These calculated values have been blurred a little, so none is exact.

Applied to Fm-3m MgSe(100) on P213 ZrOS(110), approximate r2SCAN+rVV10 with HSE06 band edges gives the barrier height for holes going from the film to the substrate as 1.15 eV.
The approximate HSE06 + spin-orbit coupling value of the barrier height for electrons going from the first layer to the second layer for the ZnCdSe (68.75% Zn)/HgZnS (43.75% Hg) interface on a (001) GaAs substrate is about -0.68 eV.
For the peak energy of the highest guest-atom jump for Ge migration by the vacancy mechanism in Ru (P63/mmc, hcp, on Ru's site, paired with a vacancy of Ru), the approximate r²SCAN value is 0.75 eV.
In the case of Ga-site Be next to interstitial H (Be_{Ga}–H_{i}) in zinc-blende GaSb, the binding energy of the complex (neutral defects, positive if bound) from approximate HSE06 is 0.9 eV.
The predicted binding energy of the complex (Fermi level in the middle of the gap, positive if bound) for an O vacancy next to interstitial H (V_{O}–H_{i}) in monoclinic HfO2 (remark: the atom fills the vacancy), using approximate HSE06, is about 1.06 eV.
Within approximate r²SCAN, the energy barrier for migration along [0 1 0] for Co_{i} diffusion in β-Ga2O3 (q = +1, unpaired electrons: 2) comes to about 0.3 eV.
According to approximate r2SCAN+rVV10 with HSE06 band edges, the barrier height for electrons going from the bottom layer to the top layer for the Mo0.75W0.25Te2/MoSeS vdW heterojunction equals 0.14 eV.
Density functional theory with approximate r2SCAN+rVV10 with HSE06 band edges puts the barrier height for electrons going from the bottom layer to the top layer for the ZrSSe/MoSi2N4 vdW heterojunction at about -2.04 eV.
For the Co–vacancy pair moving on the W sublattice in bcc W, the diffusivity activation energy EA expected from approximate r²SCAN is 5.18 eV.
Entry for O-site F next to O-site F (FO–FO) in cubic Y2O3: approximate r²SCAN charge-state transition level (−/0) referenced to the VBM = about 4.61 eV.
Q: What is the approximate r²SCAN solute-vacancy binding energy (positive when binding is favorable) for the Zn–vacancy pair moving on the Pt sublattice in fcc Pt? A: -0.1 eV.
Method: approximate HSE06; property: metastable charge-state transition level (+/2+) under the CBM; structure: C on O's site next to Mo on In's site in bixbyite In2O3 (Ia-3) (remark: a level of C_O–Mo_In may be missing); value: about 0.79 eV.
With approximate HSE06, the binding energy of the complex (Fermi level at the conduction band minimum, positive if bound) for In on Zn's site next to In on Zn's site in wurtzite ZnO (P63mc) is about -0.43 eV.
Approximate HSE06 binding energy of the complex (neutral defects, positive if bound) for S on As's site next to interstitial H in zinc-blende GaAs (F-43m): 1.68 eV.
Note that the approximate r²SCAN upper bound for the barrier height of long-range 3-D migration for Ni_{i} diffusion in polar orthorhombic HfO2 (q = 0) is 2.42 eV.
Density functional theory with approximate HSE06 puts the migration barrier in the (0 0 1) plane for Na_{i} diffusion in wurtzite BeO (q = +1) at 0.33 eV.
Our approximate HSE06 estimate of the peak energy of the highest guest-atom jump for the N–vacancy pair moving on the O sublattice in bixbyite Sc2O3 (q = +1) is about 1.73 eV.
For reference, the approximate r2SCAN+rVV10 with HSE06 band edges barrier height for holes going from the film to the substrate for RuIn3(001) with a BAs(100) overlayer is about -0.85 eV.
